Estimates for ideal, clean interfaces

With surrogate r2SCAN+rVV10, we obtain for cubic VN (100) on top of layered antiperovskite Na4OI2 (001) (remark: this method failed a lab check: work of separation) a work of separation of 0.3 J/m².

With surrogate r2SCAN+rVV10, we obtain for hexagonal NbSe2 (0001) on top of orthorhombic TlF (001) (remark: this method failed a lab check: work of separation) a work of separation of 0.4 J/m².

Calculations on tetragonal Zr5Te4 (110) on top of hexagonal YB2 (11-20) with surrogate r2SCAN+rVV10 yield a work of separation of 1.6 J/m².

Calculations on the Os (0001)/V-terminated V3Si (001) interface with surrogate r2SCAN+rVV10 (remark: this method has passed no lab check, and failed one on pairs that react) yield a work of separation of 5.1 J/m².

With surrogate r2SCAN+rVV10, we obtain for C15 YRh2 (111) on top of cubic ZrO2 (111) (remark: this method failed a lab check: work of separation) a work of separation of 1.9 J/m².

Calculations on L12 VRh3 (100) on top of cubic Nb3Pt (100) with surrogate r2SCAN+rVV10 yield a work of separation of 5.5 J/m².

With surrogate r2SCAN+rVV10, we obtain for Fd-3m LaRh2(100) on P-3m1 Ta2C(0001) a work of separation of 4.3 J/m².

Calculations on hexagonal La (0001) on top of columbite MgNb2O6 (100) with surrogate r2SCAN+rVV10 (remark: this method failed a lab check: work of separation) yield a work of separation of 1.6 J/m².

With surrogate r2SCAN+rVV10, we obtain for cubic HfN (100) on top of cubic Sc4C3 (100) (remark: this method failed a lab check: work of separation) a work of separation of 3 J/m².

Calculations on orthorhombic GeSe (100) on top of cubic Ag2O (100) with surrogate r2SCAN+rVV10 yield a work of separation of 1.4 J/m².

Calculations on tetragonal CuInSe2 (101) on top of monoclinic ScNbO4 (010) with surrogate r2SCAN+rVV10 yield a work of separation of 0.5 J/m².

With surrogate r2SCAN+rVV10, we obtain for NaTl-type LiGa (100) on top of monoclinic TiO (20-1) a work of separation of 1.6 J/m².

With surrogate r2SCAN+rVV10, we obtain for orthorhombic Ca2SnO4 (101) on top of SiO2 (100) (P4_12_12) a work of separation of 2.9 J/m².

With surrogate r2SCAN+rVV10, we obtain for cubic PbS (110) on top of rhombohedral RbErO2 (10-14) a work of separation of 0.6 J/m².

With surrogate r2SCAN+rVV10, we obtain for tetragonal Hf3Ge2 (110) on top of fcc Pt (111) a work of separation of 5.3 J/m².

With surrogate r2SCAN+rVV10, we obtain for hexagonal NiSb (10-11) on top of tetragonal CoPt (100) a work of separation of 3.7 J/m².

Calculations on rhombohedral BaGeF6 (11-20) on top of SiO2 (101) (I-42d) with surrogate r2SCAN+rVV10 yield a work of separation of 1 J/m².

Calculations on hexagonal Nb2AlC (10-10) on top of tetragonal NbTe4 (110) with surrogate r2SCAN+rVV10 yield a work of separation of 1.2 J/m².

Calculations on cubic RuAl (100) on top of tetragonal TiAl3 (001) with surrogate r2SCAN+rVV10 yield a work of separation of 5.6 J/m².

Calculations on hexagonal AlN (11-20) on top of orthorhombic BaBr2 (001) with surrogate r2SCAN+rVV10 yield a work of separation of 0.6 J/m².

Calculations on hexagonal TaSi2 (0001) on top of tetragonal MnGa (001) with surrogate r2SCAN+rVV10 yield a work of separation of 3.9 J/m².

Calculations on wurtz-stannite Cu2CdSiSe4 (010) on top of orthorhombic YF3 (101) with surrogate r2SCAN+rVV10 yield a work of separation of 0.3 J/m².

Calculations on the Ag (001)/Mo-terminated MoB2 (0001) interface with surrogate r2SCAN+rVV10 (remark: this method has passed no lab check, and failed one on pairs that react) yield a work of separation of 2.9 J/m².

Calculations on CsCl-type NdZn (110) on top of rhombohedral PtTe (0001) with surrogate r2SCAN+rVV10 yield a work of separation of 1.7 J/m².

With surrogate r2SCAN+rVV10, we obtain for cubic ScSb (100) on top of monoclinic Ca3V2O8 (100) (remark: this method failed a lab check: work of separation) a work of separation of 0.9 J/m².

Calculations on Pm-3m CuAu3(111) on P63/mmc Hf2S(0001) with surrogate r2SCAN+rVV10 yield a work of separation of 4.1 J/m².

With surrogate r2SCAN+rVV10, we obtain for rhombohedral Sr2NBr (10-14) on top of cubic CdS (110) a work of separation of 0.9 J/m².

With surrogate r2SCAN+rVV10, we obtain for TiSi2 (001) (Fddd) on top of hexagonal MnSb (10-11) a work of separation of 2.3 J/m².

With surrogate r2SCAN+rVV10, we obtain for orthorhombic YCuS2 (100) on top of hexagonal KSnAs (10-10) a work of separation of 0.7 J/m².

Calculations on tetragonal PdHg (110) on top of ε-GaSe (0001) with surrogate r2SCAN+rVV10 (remark: this method failed a lab check: work of separation) yield a work of separation of 0.4 J/m².

With surrogate r2SCAN+rVV10, we obtain for cubic GaAs (100) on top of cubic ZnGa2O4 (100) a work of separation of 2.2 J/m².

Calculations on cubic Nb3Pt (110) on top of cubic MgPd (110) with surrogate r2SCAN+rVV10 yield a work of separation of 3.2 J/m².